tetragonal SrO2(001) covered by hexagonal VP(10-10)
functional: ML-r2SCAN+rVV10
shortest interatomic distance across the interface: 2.06 angstrom